{"formula": "monoclinic TiGaSi3Mo9Pt5", "sg": "Cm, #8", "xc": "ML-r²SCAN", "reflectance trough wavelength [nm]": 561}
{"formula": "rhombohedral MgNb6AlAg4", "sg": "R-3m, #166", "xc": "ML-r²SCAN", "reflectance trough wavelength [nm]": 515}
{"formula": "orthorhombic Ba2Hf6AlAg2Pd", "sg": "Pmm2, #25", "xc": "ML-r²SCAN", "reflectance trough wavelength [nm]": 502}
{"formula": "monoclinic YThTi3Bi6P2", "sg": "C2/m, #12", "xc": "ML-r²SCAN", "reflectance trough wavelength [nm]": 499}
{"formula": "tetragonal Sc2MnLiN", "sg": "P4/mmm, #123", "xc": "ML-r²SCAN", "reflectance trough wavelength [nm]": 526}
{"formula": "monoclinic Cu2AuGa2", "sg": "C2/m, #12", "xc": "ML-r²SCAN", "reflectance trough wavelength [nm]": 521}
{"formula": "hexagonal Ca5Ga5Sn", "sg": "P-6m2, #187", "xc": "ML-r²SCAN", "reflectance trough wavelength [nm]": 498}
{"formula": "hexagonal Ca3AuIn3Sn2", "sg": "P-62m, #189", "xc": "ML-r²SCAN", "reflectance trough wavelength [nm]": 481}